Surrogate-model predictions

| Compound | Theory | Remark | Work of separation W$_{sep}$ [J/m2] |
|---|---|---|---|
| NdSF (001)/ZnAs$_2$ (100) interface | estimated r²SCAN+rVV10 | - | 0.55 |
| R-3m LiRhO2(0001) on Fm-3m CeO2(110) | estimated r²SCAN+rVV10 | - | 1.64 |
| I4/mcm Mo5Si3(110) on Pm-3m TmAu(110) | estimated r²SCAN+rVV10 | - | 3.01 |
| Cr$_3$C (011)/YB$_4$ (110) interface | estimated r²SCAN+rVV10 | - | 4.67 |
| interface between Ru (0001) and scheelite-type BaWO$_4$ (101) | estimated r²SCAN+rVV10 | this method failed a lab check: a work of adhesion's change between two substrates | 0.73 |
| Mo$_3$Ge (100)/HfO$_2$ (001) (Pbca) interface | estimated r²SCAN+rVV10 | this method failed a lab check: work of separation | 2.26 |
| Cd (0001)/Sc$_2$O$_2$S (0001) interface | estimated r²SCAN+rVV10 | this method failed a lab check: work of separation | 0.44 |
| Mg$_3$Nb$_6$O$_{11}$ (10$\bar{1}$0)/Cu$_2$CdSiS$_4$ (010) interface | estimated r²SCAN+rVV10 | - | 1.09 |
| LaNi$_2$ (111)/CoGa$_3$ (111) interface | estimated r²SCAN+rVV10 | - | 2.85 |
| ZnCr$_2$O$_4$ (100)/FeP$_2$ (101) interface | estimated r²SCAN+rVV10 | - | 2.01 |
| Y$_4$C$_5$ (110)/Pt$_2$Ge (10$\bar{1}$0) interface | estimated r²SCAN+rVV10 | - | 2.94 |
| interface between Ca (111) and rutile-type MgF$_2$ (101) | estimated r²SCAN+rVV10 | this method failed a lab check: a work of adhesion's change between two substrates | 0.66 |
| YGe (111)/ZrH$_2$ (101) interface | estimated r²SCAN+rVV10 | - | 1.79 |
| Pm-3m VIr3(100) on P63mc ZnO(11-20) | estimated r²SCAN+rVV10 | this method failed a lab check: work of separation | 3.21 |
| Pnma Ni3B(001) on P63/mmc ZrNi3(10-10) | estimated r²SCAN+rVV10 | - | 4.45 |
| LiRhO$_2$ (10$\bar{1}$4)/SiO$_2$ (100) (I$\bar{4}$2d) interface | estimated r²SCAN+rVV10 | - | 1.33 |
| RuAl (100)/Ru (10$\bar{1}$0) interface | estimated r²SCAN+rVV10 | - | 5.49 |
| TiIr$_3$ (100)/Ti$_2$GaC (0001) interface | estimated r²SCAN+rVV10 | - | 6.5 |
| ZrGe (001)/LaNi$_2$ (110) interface | estimated r²SCAN+rVV10 | - | 2.76 |
| LaMg$_3$ (100)/Mo$_2$N (001) interface | estimated r²SCAN+rVV10 | - | 2.45 |
| I4/mmm ZrAl3(001) on I4/mcm Cr5B3(101) | estimated r²SCAN+rVV10 | - | 4.46 |
| Cmcm YSi(010) on P21/c As2S3(010) | estimated r²SCAN+rVV10 | this method failed a lab check: work of separation | 1.71 |
| LaYO$_3$ (001)/ZnRh$_2$O$_4$ (110) interface | estimated r²SCAN+rVV10 | - | 2.77 |
| Nb$_3$Se$_4$ (10$\bar{1}$0)/SiO$_2$ (001) (P4$_1$2$_1$2) interface | estimated r²SCAN+rVV10 | this method failed a lab check: work of separation | 1.38 |